Under ambient conditions, TbAlSb has an ML-estimated bulk modulus of 37.8 GPa.